* Ti6Zn33FeRu21 [#113]: ML-r2SCAN meta-GGA elastic stiffness constant C44 89.0 GPa
* Yb5Mg4Co3NiH25 [#8]: ML-r2SCAN meta-GGA elastic stiffness constant C44 39.0 GPa
* Ir2GaGe3 [C2221]: ML-r2SCAN meta-GGA elastic stiffness constant C44 74.7 GPa
* ZrPt6Zn [#123]: ML-r2SCAN meta-GGA elastic stiffness constant C44 108.9 GPa
* Gd(NbO3)3 [P63]: ML-r2SCAN meta-GGA elastic stiffness constant C44 48.8 GPa
* Sr4LaMg5 [#123]: ML-r2SCAN meta-GGA elastic stiffness constant C44 24.3 GPa
* ErHfZnSi2 [#127]: ML-r2SCAN meta-GGA elastic stiffness constant C44 85.4 GPa
* BeTaAg6 [#123]: ML-r2SCAN meta-GGA elastic stiffness constant C44 55.6 GPa
* Rh5AsGa4 [#123]: ML-r2SCAN meta-GGA elastic stiffness constant C44 56.6 GPa
* Ni21Pd9O40 [#66]: ML-r2SCAN+U elastic stiffness constant C44 68.0 GPa
* Ag2MnSe3S [#8]: ML-r2SCAN+rVV10 elastic stiffness constant C44 14.6 GPa
* Hf2Fe3Au [#166]: ML-r2SCAN meta-GGA elastic stiffness constant C44 67.0 GPa
* TmY3Bi8Ta4O28 [#10]: ML-r2SCAN meta-GGA elastic stiffness constant C44 63.7 GPa
* apatite-type Ba5Mn3O12Cl: ML-r2SCAN+U elastic stiffness constant C44 28.2 GPa
* Zn2MnSc3S8 [#12]: ML-r2SCAN meta-GGA elastic stiffness constant C44 31.6 GPa
* Al6Hg3Te14Ru2Se2 [I-4]: ML-r2SCAN+rVV10 and r2SCAN elastic stiffness constant C44 22.2 GPa